Estimates for ideal, clean interfaces

Within ML-estimated r2SCAN+rVV10, a rhombohedral Ni₃S₂(21-31)/hexagonal BN(0001) stack (remark: this method failed a lab check: work of separation) is found to have an ideal work of separation of 0.29 J m⁻².
an orthorhombic Cu₃Sn(021)/hexagonal YGa₂(10-11) stack was studied in ML-estimated r2SCAN+rVV10, where its ideal work of separation equals 2.21 J m⁻².
Within ML-estimated r2SCAN+rVV10, a cubic LaMg₂(110)/hexagonal Dy(0001) stack is found to have an ideal work of separation of 1.93 J m⁻².
P63/mcm Hf5Si3(10-10) on Im-3m Nb(110) was studied in ML-estimated r2SCAN+rVV10, where its ideal work of separation equals 4.19 J m⁻².
Within ML-estimated r2SCAN+rVV10, an antifluorite K₂S(111)/rhombohedral Bi₂Te₂Se(0001) stack is found to have an ideal work of separation of 0.23 J m⁻².
Hf(0001) on HfGeO4(112) (scheelite structure) was studied in ML-estimated r2SCAN+rVV10 (remark: this method failed a lab check: a work of adhesion's change between two substrates), where its ideal work of separation equals 3.42 J m⁻².
a fluorite-type PtIn₂(111)/trigonal BeF₂(10-10) stack was studied in ML-estimated r2SCAN+rVV10 (remark: this method failed a lab check: work of separation), where its ideal work of separation equals 0.44 J m⁻².
a cubic RhSi(111)/full-Heusler Co₂FeAl(111) stack was studied in ML-estimated r2SCAN+rVV10, where its ideal work of separation equals 4.95 J m⁻².
a tetragonal Th₂N₂Te(101)/cubic ZnSe(110) stack was studied in ML-estimated r2SCAN+rVV10, where its ideal work of separation equals 0.61 J m⁻².
a monoclinic MoTe₂(001)/B2 NdCd(111) stack was studied in ML-estimated r2SCAN+rVV10, where its ideal work of separation equals 1.41 J m⁻².
a 3C-Ag(100)/hexagonal YGa₂(11-20) stack was studied in ML-estimated r2SCAN+rVV10, where its ideal work of separation equals 2.06 J m⁻².
Within ML-estimated r2SCAN+rVV10, a cubic Fe₄N(111)/tetragonal TiAl₃(001) stack is found to have an ideal work of separation of 4.07 J m⁻².
Within ML-estimated r2SCAN+rVV10, a Cu3Au-type NbIr₃(110)/tetragonal Sn(100) stack is found to have an ideal work of separation of 3.77 J m⁻².
a cubic Cs₂TeCl₆(111)/rhombohedral Sb₂Te₂Se(0001) stack was studied in ML-estimated r2SCAN+rVV10, where its ideal work of separation equals 0.22 J m⁻².
a hexagonal PtSn(10-11)/monoclinic Gd₃BiO₃(001) stack was studied in ML-estimated r2SCAN+rVV10 (remark: this method failed a lab check: work of separation), where its ideal work of separation equals 1.85 J m⁻².
Within ML-estimated r2SCAN+rVV10, a 3C-Ag(100)/tetragonal ZnP₂(001) stack (remark: this method failed a lab check: work of separation) is found to have an ideal work of separation of 1.15 J m⁻².
the Li(110)/Al₂O₃(100) (β-gallia structure) interface was studied in ML-estimated r2SCAN+rVV10 (remark: this method failed a lab check: a work of adhesion's change between two substrates), where its ideal work of separation equals 0.9 J m⁻².
a WC-type ZrTe(11-20)/cubic Ca(111) stack was studied in ML-estimated r2SCAN+rVV10, where its ideal work of separation equals 1.51 J m⁻².
a chalcopyrite CaGeN₂(001)/NaCl-type TmN(100) stack was studied in ML-estimated r2SCAN+rVV10, where its ideal work of separation equals 1.55 J m⁻².
Within ML-estimated r2SCAN+rVV10, Pm-3m CoGa(110) on R-3m KLaTe2(10-14) (remark: this method failed a lab check: work of separation) is found to have an ideal work of separation of 0.81 J m⁻².
Within ML-estimated r2SCAN+rVV10, an orthorhombic Ba₂ZnSb₂(010)/rhombohedral BaGeF₆(10-10) stack is found to have an ideal work of separation of 0.43 J m⁻².
Within ML-estimated r2SCAN+rVV10, P4/mmm MnIr(110) on I4/mmm Ba2PbO4(001) (remark: this method failed a lab check: work of separation) is found to have an ideal work of separation of 1.86 J m⁻².
Within ML-estimated r2SCAN+rVV10, a cubic HfRu(100)/rhombohedral AgScO₂(0001) stack (remark: this method failed a lab check: work of separation) is found to have an ideal work of separation of 3.23 J m⁻².
a monoclinic Pd₇Se₂(100)/hexagonal Re(10-10) stack was studied in ML-estimated r2SCAN+rVV10, where its ideal work of separation equals 3.84 J m⁻².
Im-3m Nb(111) on Fd-3m YPt2(111) was studied in ML-estimated r2SCAN+rVV10, where its ideal work of separation equals 3.82 J m⁻².
a WC-type ZrTe(11-20)/orthorhombic WP₂(021) stack was studied in ML-estimated r2SCAN+rVV10, where its ideal work of separation equals 1.99 J m⁻².
Within ML-estimated r2SCAN+rVV10, a face-centered cubic Pd(100)/hexagonal LiPd(0001) stack is found to have an ideal work of separation of 3.42 J m⁻².
a tetragonal Mo₅Si₃(100)/rhombohedral AlF₃(01-12) stack was studied in ML-estimated r2SCAN+rVV10 (remark: this method failed a lab check: work of separation), where its ideal work of separation equals 0.59 J m⁻².
Within ML-estimated r2SCAN+rVV10, a hexagonal Ru(10-11)/orthorhombic NiSi(111) stack is found to have an ideal work of separation of 4.97 J m⁻².
Within ML-estimated r2SCAN+rVV10, a trigonal Ta₂C(0001)/tetragonal Ta₃B₂(100) stack is found to have an ideal work of separation of 5.35 J m⁻².
Within ML-estimated r2SCAN+rVV10, a tetragonal Ta₅Si₃(110)/body-centered cubic V(110) stack is found to have an ideal work of separation of 4.97 J m⁻².
Within ML-estimated r2SCAN+rVV10, Pbca HfO2(010) on Pm-3m K3OI(100) is found to have an ideal work of separation of 2.13 J m⁻².